Machine-learning estimates, not calculations

1. cubic molybdenum (111)/cubic silicon (111) interface: ML-r²SCAN+rVV10 (remark: this method failed a lab check: work of separation) ideal work of separation 4.3 J/m^2
2. hexagonal zinc sulfide (10-10) [4H polytype]/cubic boron nitride (110) interface: ML-r²SCAN+rVV10 ideal work of separation 0.5 J/m^2
3. R-3m RbSmSe2(0001) on P4/nmm TmOI(001): ML-r²SCAN+rVV10 ideal work of separation 0.3 J/m^2
4. Fm-3m VN(100) on I4/mcm V5Si3(110): ML-r²SCAN+rVV10 ideal work of separation 3.1 J/m^2